Machine-learning estimates for possibly hypothetical materials

ML-HSE06 + spin-orbit coupling run on AlAs/Al₀.₂₅Ga₀.₇₅As₀.₀₆₂₅P₀.₉₃₇₅ interface grown on GaAs(001) (remark: this method failed a lab check) finished: conduction band lineup (Al₀.₂₅Ga₀.₇₅As₀.₀₆₂₅P₀.₉₃₇₅ measured from AlAs) = -0.10 eV
ML-r²SCAN run on triclinic Ba₉Ta₂C₅N₂₀O₃ (P1) finished: shear modulus = 21.0 GPa
ML-r2SCAN and r2SCAN+rVV10 run on rhombohedral SnPoSe₅ (R3) finished: εs = 23.5
ML-r2SCAN+U run on rhombohedral Mn₂ScSbO₆ (R3) finished: εs = 15.1
ML-r²SCAN run on tetragonal Na₂HgGeSe₄(100) surface (I4̄2m) finished: ionization energy = 6.02 eV
ML-r2SCAN+rVV10 run on cubic SrTiO₃(100) deposited on tetragonal CuGaS₂(103) (remark: this method failed a lab check) finished: work of separation per unit area = 0.86 J/m^2
ML-r²SCAN run on hexagonal niobium aluminum boride (NbAl₃B₈) (P6/mmm), neutral niobium vacancy, Nb-rich finished: ΔEf = 2.38 eV
ML-r2SCAN+rVV10 run on triclinic BiMg₂Se₃F (P1) finished: conduction-band effective mass = 0.37 m0